# Values estimated by a neural network

crystal; theory; remark; result
CaS(100) (Fm-3m)/MgAl2O4(110) (Fd-3m), coincidence cell 2; ML-r2SCAN+rVV10 with HSE06 band edges; -; valence band offset of CaS with respect to MgAl2O4 2.16 eV
Sr2SnS4(100) (Ama2)/AgScS2(100) (P-421m); ML-r2SCAN+rVV10 with HSE06 band edges; -; valence band offset of Sr2SnS4 with respect to AgScS2 -0.82 eV
SiO2(100) (P41212)/BaO2(110) (I4/mmm), coincidence cell 2; ML-r2SCAN+rVV10 with HSE06 band edges; -; valence band offset of SiO2 with respect to BaO2 -2.14 eV
Cmc21 Rb2S3(110) on R-3m Sb2Te3(0001); ML-r2SCAN+rVV10 with HSE06 band edges; -; valence band offset of Rb2S3 with respect to Sb2Te3 -0.16 eV
AlSb(110) (F-43m)/ZrGeTe4(010) (Cmc21); ML-r2SCAN+rVV10 with HSE06 band edges; -; valence band offset of AlSb with respect to ZrGeTe4 -0.17 eV
SnF4(001) (I4/mmm)/RuSi(110) (P213); ML-r2SCAN+rVV10 with HSE06 band edges; -; valence band offset of SnF4 with respect to RuSi -5.06 eV
Fm-3m HgF2(100) on Fd-3m Ge(110); ML-r2SCAN+rVV10 with HSE06 band edges; -; valence band offset of HgF2 with respect to Ge -2.52 eV
Cs2PbCl6(110) (Fm-3m)/Gd3NbO7(100) (Cmcm); ML-r2SCAN+rVV10 with HSE06 band edges; 4f levels left out; valence band offset of Cs2PbCl6 with respect to Gd3NbO7 -1.16 eV
BiPO4(0001) (P3121)/Bi2Se3(0001) (R-3m); ML-r2SCAN+rVV10 with HSE06 band edges; -; valence band offset of BiPO4 with respect to Bi2Se3 -1.81 eV
P63/mmc InGaO3(0001) on R-3m Sr3P2O8(0001); ML-r2SCAN+rVV10 with HSE06 band edges; -; valence band offset of InGaO3 with respect to Sr3P2O8 -2.61 eV
RbHoO2(10-14) (R-3m)/TiO2(100) (P42/mnm); ML-r2SCAN+rVV10 with HSE06 band edges; 4f levels left out; valence band offset of RbHoO2 with respect to TiO2 1.24 eV
Cm ScAl3N4(010) [wurtzite (11-20)] on P63mc AlN(11-20); ML-r2SCAN+rVV10 with HSE06 band edges; -; valence band offset of ScAl3N4 with respect to AlN 0.01 eV
La2O3(0001) (P-3m1)/TiO2(110) (P42/mnm); ML-r2SCAN+rVV10 with HSE06 band edges; -; valence band offset of La2O3 with respect to TiO2 0.33 eV
Bi2TeO6(010) (Cmce)/CuAlTe2(001) (I-42d); ML-r2SCAN+rVV10 with HSE06 band edges; -; valence band offset of Bi2TeO6 with respect to CuAlTe2 -2.10 eV
P41212 TeO2(101) on Fm-3m MnSe(100); ML-r2SCAN+rVV10 with HSE06 band edges; -; valence band offset of TeO2 with respect to MnSe -2.81 eV
Pnma Ca2GeO4(010) on Pm-3m BaSnO3(100); ML-r2SCAN+rVV10 with HSE06 band edges; -; valence band offset of Ca2GeO4 with respect to BaSnO3 -0.26 eV
Pnma Nd2S3(101) on Ia-3d Y3Al5O12(110); ML-r2SCAN+rVV10 with HSE06 band edges; 4f levels left out; valence band offset of Nd2S3 with respect to Y3Al5O12 2.44 eV
Al5C3N(0001) (P63/mmc)/InGaZnO4(11-20) (R3m); ML-r2SCAN+rVV10 with HSE06 band edges; -; valence band offset of Al5C3N with respect to InGaZnO4 1.97 eV
Pnma Mg2SiO4(101) on Fm-3m MgSe(100); ML-r2SCAN+rVV10 with HSE06 band edges; -; valence band offset of Mg2SiO4 with respect to MgSe -2.65 eV
Rb2PtCl6(110) (Fm-3m)/BaTiO3(100) (Amm2); ML-r2SCAN+rVV10 with HSE06 band edges; -; valence band offset of Rb2PtCl6 with respect to BaTiO3 -0.80 eV
Cu2GeSe3(010) (Cc)/SnO2(100) (P42/mnm), coincidence cell 3; ML-r2SCAN+rVV10 with HSE06 band edges; -; valence band offset of Cu2GeSe3 with respect to SnO2 3.00 eV
MgTe(10-10) (P63mc)/HgCdO2(100) (C2/m); ML-r2SCAN+rVV10 with HSE06 band edges; -; valence band offset of MgTe with respect to HgCdO2 0.98 eV
GaP(110) (F-43m)/RbHgF3(100) (Pm-3m); ML-r2SCAN+rVV10 with HSE06 band edges; -; valence band offset of GaP with respect to RbHgF3 1.29 eV
P63/mmc SrCuAs(10-12) on I4/mmm Ca4P2O(001); ML-r2SCAN+rVV10 with HSE06 band edges; -; valence band offset of SrCuAs with respect to Ca4P2O 1.55 eV